Estimated by a model fitted to DFT

With estimated DFT-HSE06, we obtain for a defect pair of Ca-site K and Ca-site Zn in cubic CaF2 a binding energy (positive if they attract) (Fermi level at mid-gap) of 0.42 eV.
With ML-DFT-HSE06, we obtain for a defect pair of Al-site B and an interstitial Cr atom in theta-Al2O3 (C2/m, no. 12) (remark: shallow levels aren't counted) a transition level above valence band (+1/0) of 4.71 eV.